Compound & Space group & Theory & Result \\
\hline
Hf4Co2C & Fd-3m & ML-r2SCAN & elastic constant (C11) 300 GPa \\
Bi5PO4 & Immm & ML-r2SCAN & hydrostatic bulk modulus 56 GPa \\
Cs5P3Si & Pnma & ML-r2SCAN & net moment 0.000 μB per atom \\
RuGe(110) (P213)/Ge2ON2(110) (Cmc21) junction & - & ML-r²SCAN+rVV10 & interface dipole -0.06 eV \\